Learned estimates of DFT results for materials that may not exist:

Formula & Theory & Remark & Young's modulus of elasticity [GPa] \\
\hline
non-crystalline Si$_{0.69}$B$_{0.31}$O$_{1.21}$N$_{0.42}$ & ML-r²SCAN+rVV10 & a learned potential made the glass & 83 \\
non-crystalline SiO$_2$–ZrO$_2$–Y$_2$O$_3$–B$_2$O$_3$ (65.2 mol% SiO$_2$, 22.5 mol% ZrO$_2$, 9 mol% Y$_2$O$_3$, 3.4 mol% B$_2$O$_3$) & ML-r²SCAN+rVV10 & a learned potential made the glass & 78 \\
non-crystalline SnO$_2$–ZnO–GeO$_2$ (54 mol% SnO$_2$, 38 mol% ZnO, 8 mol% GeO$_2$) & ML-r²SCAN+rVV10 & a learned potential made the glass & 114 \\
non-crystalline Si$_{79}$N$_{21}$ (mass density 2.402 g cm⁻³) & ML-r²SCAN+rVV10 & a learned potential made the glass & 133 \\
non-crystalline Ta$_2$O$_5$–SiO$_2$–Ga$_2$O$_3$–TiO$_2$ (35.8 mol% Ta$_2$O$_5$, 35 mol% SiO$_2$, 10.2 mol% Ga$_2$O$_3$, 19 mol% TiO$_2$) & ML-r²SCAN+rVV10 & a learned potential made the glass & 82 \\
non-crystalline WO$_3$–Y$_2$O$_3$–GeO$_2$ (75.4 mol% WO$_3$, 14.3 mol% Y$_2$O$_3$, 10.3 mol% GeO$_2$) & ML-r²SCAN+rVV10 & a learned potential made the glass & 44.8 \\
amorphous Ti80P7Al13 & ML-r²SCAN & a learned potential made the glass; the modulus is about 15% above a fully relaxed glass's & 113 \\
non-crystalline Ga$_2$O$_3$-Al$_2$O$_3$ (molar ratio 87:13) & ML-r²SCAN+rVV10 & a learned potential made the glass & 122 \\
amorphous Si56Y26Al18 oxide & ML-r²SCAN+rVV10 & a learned potential made the glass & 87 \\
non-crystalline SnO$_2$–SiO$_2$–Al$_2$O$_3$ (79.8 mol% SnO$_2$, 13.8 mol% SiO$_2$, 6.4 mol% Al$_2$O$_3$) & ML-r²SCAN+rVV10 & a learned potential made the glass & 121 \\
non-crystalline Hf$_{0.68}$Al$_{0.32}$O$_{0.84}$N$_{0.66}$ & ML-r²SCAN+rVV10 & a learned potential made the glass & 168 \\
non-crystalline SiO$_2$–La$_2$O$_3$ (66.7 mol% SiO$_2$, 33.3 mol% La$_2$O$_3$) & ML-r²SCAN+rVV10 & a learned potential made the glass & 77 \\
non-crystalline Li$_2$O–ZnO–SiO$_2$ (65.3 mol% Li$_2$O, 26.4 mol% ZnO, 8.3 mol% SiO$_2$) & ML-r²SCAN+rVV10 & a learned potential made the glass & 76 \\
amorphous Si21Te52Se27 & ML-r²SCAN+rVV10 & a learned potential made the glass & 14.7 \\
non-crystalline Si$_{0.8}$Zr$_{0.2}$O$_{1.24}$N$_{0.51}$ & ML-r²SCAN+rVV10 & a learned potential made the glass & 112 \\
non-crystalline Hf$_{0.56}$Si$_{0.44}$O$_{1.56}$N$_{0.3}$ & ML-r²SCAN+rVV10 & a learned potential made the glass & 122 \\
non-crystalline Ta$_2$O$_5$–La$_2$O$_3$–SiO$_2$ (67.3 mol% Ta$_2$O$_5$, 19.6 mol% La$_2$O$_3$, 13.1 mol% SiO$_2$) & ML-r²SCAN+rVV10 & a learned potential made the glass & 84 \\
non-crystalline Si$_{73}$N$_{22}$O$_5$ (at.%, mass density 2.291 g cm⁻³) & ML-r²SCAN+rVV10 & a learned potential made the glass & 121 \\
non-crystalline Y$_{0.67}$Zr$_{0.33}$O$_{1.25}$N$_{0.27}$ & ML-r²SCAN+rVV10 & a learned potential made the glass & 118 \\
non-crystalline As$_{14}$Te$_{76}$S$_{10}$ (at.%) & ML-r²SCAN+rVV10 & a learned potential made the glass & 18.8 \\
amorphous Se27Ga32Te41 & ML-r²SCAN+rVV10 & a learned potential made the glass & 26.9 \\
amorphous La74Ca26 oxynitride with 49% N & ML-r²SCAN+rVV10 & a learned potential made the glass & 62 \\
amorphous Si82Al11B7 oxide & ML-r²SCAN+rVV10 & a learned potential made the glass & 66 \\
non-crystalline Al$_2$O$_3$–SiO$_2$–Ta$_2$O$_5$ (31.2 mol% Al$_2$O$_3$, 55.1 mol% SiO$_2$, 13.8 mol% Ta$_2$O$_5$) & ML-r²SCAN+rVV10 & a learned potential made the glass & 87 \\
amorphous La85Al12Hf3 oxynitride with 78% N & ML-r²SCAN+rVV10 & a learned potential made the glass & 69 \\
non-crystalline HfO$_2$–TiO$_2$–Nb$_2$O$_5$ (71.8 mol% HfO$_2$, 25.6 mol% TiO$_2$, 2.6 mol% Nb$_2$O$_5$) & ML-r²SCAN+rVV10 & a learned potential made the glass & 141 \\
non-crystalline B$_{0.39}$Y$_{0.31}$Si$_{0.3}$O$_{1.2}$N$_{0.3}$ & ML-r²SCAN+rVV10 & a learned potential made the glass & 89 \\
non-crystalline PbO–ZrO$_2$–Nb$_2$O$_5$ (74.1 mol% PbO, 24.4 mol% ZrO$_2$, 1.5 mol% Nb$_2$O$_5$) & ML-r²SCAN+rVV10 & a learned potential made the glass & 39.5 \\
non-crystalline Hf$_{0.69}$Al$_{0.16}$Nb$_{0.12}$Ba$_{0.03}$O$_{1.23}$N$_{0.48}$ & ML-r²SCAN+rVV10 & a learned potential made the glass & 151 \\
non-crystalline SnO$_2$–WO$_3$–ZnO–Ta$_2$O$_5$ (49.2 mol% SnO$_2$, 23.5 mol% WO$_3$, 20.3 mol% ZnO, 7 mol% Ta$_2$O$_5$) & ML-r²SCAN+rVV10 & a learned potential made the glass & 92 \\
non-crystalline SnO$_2$–ZnO–Al$_2$O$_3$–Li$_2$O (37.4 mol% SnO$_2$, 33.5 mol% ZnO, 15.5 mol% Al$_2$O$_3$, 13.5 mol% Li$_2$O) & ML-r²SCAN+rVV10 & a learned potential made the glass & 113 \\
amorphous Al76Sr15Hf9 oxide & ML-r²SCAN+rVV10 & a learned potential made the glass & 122 \\